formula  space group  system  method  remark  result
AgMg$_{2}$GaS$_{4}$  #121  -  ML-r2SCAN  -  isotope-pure κ$_{ph}$ at room temperature, averaged over directions (BTE, r2SCAN) 3.5 W/(m K)
glassy SiBN:H (10 at.% Si, 50 at.% B, 15 at.% N and 25 at.% H, 1.893 g/cm3)  -  -  ML-r2SCAN  a learned potential made the glass  ε$_{s}$ 8.2
C13H14O3As2  P21  -  ML-r2SCAN+rVV10  -  predicted band-gap energy 3.61 eV
Sc$_{3}$As$_{2}$Te  #71  -  ML-PBEsol+SOC  -  intrinsic resistivity at 300 K 19.6 micro-ohm cm
ZrSnPdPtO8  P-1  at 300 K  ML-r2SCAN  -  monoisotopic lattice thermal conductivity 17.8 W/(m K)
MnCr$_{2}$Co  #225  -  ML-r2SCAN  -  bulk modulus B$_{0}$ 130 GPa
glassy CoSiP (atomic ratio Co:Si:P = 48:27:25)  -  -  ML-r2SCAN  a learned potential made the glass  material density 6.21 g cm⁻³
CeNi2Cu3  P6/mmm  -  ML-r2SCAN  -  ħω_p 3.29 eV
Zn7Ni2As8Se7  P3m1  -  ML-revTPSS  -  bulk modulus B$_{0}$ 70 GPa
ordered Sc$_{5}$In$_{0.4}$Ga$_{0.6}$Te$_{2.4}$S$_{1.6}$  #63  -  ML-r2SCAN+rVV10  -  ħω_p 1.98 eV
Cs3LiMn2Br8  P-3m1  -  ML-r2SCAN+U+rVV10  -  effective mass of electrons 0.45 m₀
Rb$_{2}$NaInF$_{6}$  #14  -  ML-HSE06  without LO-TO splitting  highest phonon wavenumber at q = 0 (without LO–TO splitting) 512 cm^-1